Estimates, from a fitted model

# ML-estimated band gap [eV]; ML-estimated Debye temperature [K]; ML-estimated melting point [kelvins]; ML-estimated static dielectric constant
BaPb2O5: 1.9 281 1494 18.8
ZrB2S5: 2.3 313 1154 12.0
Li2HfIn2GeSe8: 2.0 201 1086 11.5
PrNd3Zn2Se8: 1.7 235 1543 19.0
BaSm4Ti4O15: 3.7 491 1963 57
NaHgCO3F: 4.2 252 870 11.5
Sr2LaSbO6: 4.0 417 2318 17.8
KTa3S2O12: 4.0 330 1323 26.7
NaSn0.8Ge0.2P: 1.1 280 892 13.6
Sr1.9Ca0.1MgDy2O6: 5.6 430 2192 18.1
cubic Ho0.96Tm0.04NiSb (#216): 0.16 324 1783 19.8
Kr0.97O0.03: 10.4 75.8 135 2.11
Hg0.9Cd0.1Cl2: 4.2 119 567 10.2
CdCu2Ge0.86Se4Sn0.14: 1.2 233 1048 12.5
H6ZnO4: 5.6 381 572 5.8
Cd0.08Cu0.92SbS2Br: 1.5 210 749 19.2
Ta0.5Nb0.5O2F2 (C2/m): 3.8 302 1067 17.6
LaDy2Ti2AsO11: 3.6 442 1818 19.8
CsGaO2: 4.9 292 1634 9.9
SCl2: 3.1 153 293 4.48
hexagonal CdS0.97Se0.03 (#186): 2.4 215 1643 8.8
NaBiSe3: 1.1 155 776 27.4
InSb2O4Cl: 2.8 288 1095 19.0
SrPbN2: 1.0 297 1314 21.7